Estimates only: a machine-learned model predicted what each named method would give, and no value below is a calculation or measurement. Some random noise has been added.

Density functional theory with ML-HSE06 hybrid DFT puts the pair binding energy (isolated defects minus complex) for neutral pair from neutral constituents for the zinc–hydrogen complex (Zn_Ge–H_i) in diamond-cubic Ge at 1.7 eV.
For zinc at an interstitial site added to the TeV complex in diamond-cubic Ge (Fd-3m), the ML-HSE06 hybrid DFT interstitial trapping energy (energy before capture minus energy after, neutral charge states throughout) is 4.2 eV.
With the ML-r2SCAN meta-GGA functional, the work of separation (relaxed separated slabs minus the joined interface, per unit area, with the impurity on its preferred side) for the Al(111)/Hf-terminated HfB2(0001) interface after the addition of boron at a dose of 3.4e14 cm^-2 (remark: not checked against measurements) works out to 3.93 J/m2.
Property: relaxed separation energy per unit area; system: Rh(001) on corundum-type Ga2O3(11-20) with boron at an areal density of 6.5 nm^-2 where the two meet (remark: not checked against measurements); ML-r2SCAN meta-GGA value: 1.3 J/m2.
For the binding energy E_b (neutral pair from neutral constituents, energy cost of separating the pair) for a defect pair of the Au interstitial and the Zr interstitial in tetragonal SrTiO3, the ML-HSE06 hybrid DFT value is 1.2 eV.
In ML-HSE06 hybrid DFT, the binding energy (positive if they attract) (between neutral defects) associated with the Ni–Au complex (Ni(i)–Au(i)) in silicon (Si) is 0.74 eV.
Turning to a Zr–S defect pair (Zr_{Ge}–S_{i}) in α-Ge, the ML-HSE06 hybrid DFT binding energy (positive if they attract) (between neutral defects) amounts to 2.0 eV.
Modelling monolayer MoTe2 with the Te monovacancy sitting right next to strontium at a site normally held by Te with ML-HSE06 hybrid DFT, one finds that the complex binding energy (sum of the two neutral formation energies minus that of the neutral pair) is 0.0 eV.
With the ML-r2SCAN+rVV10 functional, the separation energy per unit area (after relaxation, impurity kept on the side that minimizes the energy) for the TiN(001)/MgO(110) interface after the addition of 2.7 atoms/nm² of chlorine (remark: this method failed a lab check: a work of adhesion's change between two substrates) works out to 0.74 J/m2.
In this work, the relaxed interfacial work of separation for NbB(111) coated with Zn(0001), with a sheet density of 2.4e14 chlorine atoms per cm² at the boundary (remark: this method has passed no lab check, and failed one on pairs that react) at the ML-r2SCAN+rVV10 level is about 1.7 J/m2.
Note that the ML-r2SCAN meta-GGA bulk-to-interface segregation energy for aluminum occupying one Ge site placed at the La-on-Ge(110) interface (remark: an idealized interface) is -0.8 eV.
With the ML-HSE06 hybrid DFT functional, the binding energy (positive if they attract) (between neutral defects) for Ga on Zn's site next to interstitial Sc in wurtzite ZnO (P63mc) works out to about 0.1 eV.
Turning to an overlayer of Ni(111) on RuO2(110) with 11.5 atoms of hydrogen per square nanometre at the buried interface (remark: this method has passed no lab check, and failed one on pairs that react), the ML-r2SCAN+rVV10 relaxed interfacial work of separation amounts to 1.4 J/m2.
When a single gallium atom replacing Te and phosphorus occupying one Mo site side by side in monolayer MoTe2 is treated with ML-HSE06 hybrid DFT, the defect-pair binding energy (all species neutral, positive for attraction) is 1.42 eV.
Next is the Cu_Ge–Nb_i center in zincblende SiGe (ordered alloy phase), where ML-HSE06 hybrid DFT puts the complex binding energy for neutral pair from neutral constituents (positive if bound) at 1.9 eV.
Within the ML-HSE06 hybrid DFT approximation, the E_bind for neutral defects (isolated defects minus complex) for a complex of a substitutional aluminum atom and a substitutional sodium atom (Al_Si–Na_Si) in Si (silicon) takes the value 1.09 eV.
ML-HSE06 hybrid DFT | monolayer MoSe2 with an adsorbed sodium atom sitting right next to an adsorbed carbon atom | binding energy (energy released when two neutral defects form a neutral pair) | about 1.40 eV
Entry for a monovacancy with one Zn and one P substituted in its first shell in diamond-cubic Ge (remark: all defects neutral): ML-HSE06 hybrid DFT total cluster binding energy = 2.4 eV.
